Output of a DFT surrogate for known or invented materials (not first-principles results).

Within ML-HSE06 on a learned potential's paths, Y migration by the vacancy mechanism in Y2O3 (space group Ia-3) (charge: 3, path: the easiest) is found to have a migration barrier of 2.46 eV.
Within ML-r2SCAN meta-GGA, a (101̄1)-oriented surface of hexagonal CoTa₂Tb₆ (space group P6̄2m) is found to have a work function of 3.09 eV.
Within ML-r²SCAN+rVV10 with HSE06 band edges, a substitutional Ge impurity at the P site in cubic ordered InAs₀.₂₅P₀.₇₅ (space group P4̄3m) (remark: further charges may be stable) is found to have a transition level above valence band (0/-1) of 0.13 eV.
YbAsS4 (space group P3) was studied in ML-r²SCAN+U, where its formation energy equals -0.85 eV/atom.
Cmc21 Rb2S3(010) on Pa-3 CuS2(100) was studied in ML-r²SCAN+rVV10 (remark: this method failed a lab check), where its work of separation equals 0.56 J/m².
the GaN–Zr₀.₈Er₀.₂O₁.₉ interface was studied in ML-r²SCAN with hybrid band edges (remark: a learned potential made the glass; this method failed a lab check; 4f levels left out), where its electron barrier equals 1.37 eV.
Within ML-r2SCAN meta-GGA, amorphous Si51Nb49 oxynitride with 59% N (remark: a learned potential made the glass) is found to have a static dielectric constant of 16.4.
a-SiO₂/(Ge,W)Ox/a-HfO₂ (Ge:W = 75:25 in the interlayer) was studied in ML-r2SCAN meta-GGA (remark: a learned potential made the glass; this method failed a lab check; the HfO2 is largely crystalline), where its threshold shift equals -0.161 V.
Within ML-r2SCAN meta-GGA, trigonal Ga₂O₆SrZr (space group P3̄1c) is found to have an electronic permittivity by r2SCAN of 3.50.
Within ML-HSE06 + spin-orbit coupling, Hg0.6875Cd0.3125S/Zn0.75Mg0.25S0.4375Te0.5625 on InP(110) (remark: this method failed a lab check) is found to have an electron barrier from the first layer into the second of 1.56 eV.
Within ML-r2SCAN meta-GGA, a (100)-oriented surface of triclinic Al₅Fe₂MoO₁₂ (space group P1̄) is found to have an ionization potential of 4.40 eV.
Within an ML model of a dielectric-dependent hybrid + spin-orbit coupling, the interface of Ba₀.₅Pb₀.₅Ti₀.₇₅Ge₀.₂₅O₃ with AgSbO₃ grown on GdScO₃(001) (remark: this method failed a lab check) is found to have a hole barrier from the first layer into the second of 0.13 eV.
Within ML-r²SCAN+rVV10, a (100)-oriented surface of cubic ordered Ga₀.₂₅In₀.₇₅Sb (space group P4̄3m) (from the bulk band edges) is found to have an ionization potential of 4.47 eV.
a-SiO₂/(Mo,Sm)Ox/a-HfO₂ (Mo:Sm = 75:25 in the interlayer) was studied in ML-r2SCAN meta-GGA (remark: a learned potential made the glass; this method failed a lab check; the HfO2 is largely crystalline), where its threshold shift equals -0.301 V.
the interface of AgNbO₃ with KₓNa₁₋ₓTaO₃ (x = 0.5) grown on KTaO₃(001) was studied in an ML model of a dielectric-dependent hybrid + spin-orbit coupling (remark: this method failed a lab check), where its electron barrier from the first layer into the second equals 0.75 eV.
Within ML-r²SCAN+rVV10, monoclinic ordered SnTe₀.₅S₀.₅ (space group P2₁/c) is found to have a shear modulus of 16.1 GPa.
SrAg4Zn2Al (space group R-3m) was studied in ML-r2SCAN meta-GGA, where its plasma frequency equals 6.17 eV.
A (231)-oriented surface of orthorhombic HfPdRu (space group Ima2) was studied in ML-RPBE, where its adsorption energy of H by RPBE equals -0.71 eV.
The (01-12) surface of Ag2Au3F6 (space group R-3c) was studied in ML-r2SCAN meta-GGA, where its work function equals 6.23 eV.
Within ML-r2SCAN meta-GGA, SrSiH4 (space group P42/m) is found to have an estimated band gap of 1.92 eV.
Within ML-r²SCAN with hybrid band edges, amorphous Nb0.5Zn0.5O1.07N0.46 on 4H-SiC (remark: a learned potential made the glass; this method failed a lab check) is found to have an electron barrier of -0.56 eV.
Within ML-r²SCAN+rVV10, single-layer GaSe in contact with NiAl (110) is found to have a unrelaxed work of separation of 0.32 J/m².
Within ML-r2SCAN meta-GGA, amorphous FeCoB (atomic ratio Fe:Co:B = 62:30:8) (remark: a learned potential made the glass) is found to have a density of 7.87 g/cm³.
Within ML-r²SCAN with hybrid band edges, the single-layer WSe₂–Ti₀.₆Be₀.₄O₁.₃₇N₀.₁₅ interface (remark: a learned potential made the glass; this method failed a lab check) is found to have an electron barrier of 0.08 eV.